Neural-network predictions for materials that may not exist.

Crystal & Symmetry & Case & Theory & Ionization energy [eV] \\
\hline
NaAlSe$_{2}$ & Pna2$_{1}$, orthorhombic & (1 1 0) face, from the bulk band edges & ML-HSE06 & 6.38 \\
KPbTiTaO$_{6}$ & R3m, rhombohedral & (11$\bar{2}$0) face, from the bulk band edges & ML-HSE06 & 6.85 \\
Lu$_{2}$Br$_{4}$O$_{13}$ & R$\bar{3}$, rhombohedral & (11$\bar{2}$0) face, from the bulk band edges & ML-HSE06 & 8.71 \\
YWO4 & C2/c & (010) surface, from the bulk band edges & ML-HSE06 & 5.57 \\